Surrogate-model predictions (not calculations).

When MgHg2SiSe3S (space group P321, No. 150) is calculated with ML-r2SCAN, the ωLO,max is 527 cm⁻¹.
We ran ML-r2SCAN on AgYNdKO4 (space group Aem2, No. 39) and found that its ωLO,max is 632 cm⁻¹.
We ran ML-r2SCAN+U and HSE06 on CuNiF4 (space group Cmmm, No. 65) and found that its ωLO,max is 581 cm⁻¹.
When Na3Ca3IO8 (space group R-3m) is calculated with ML-r2SCAN, the ωLO,max is 644 cm⁻¹.